Machine-learning estimates, not calculations

cubic boron monoarsenide (F-43m), Sb_i migration, zinc-blende, charge state +3
functional: ML-predicted r2SCAN
migration barrier: 2.68 eV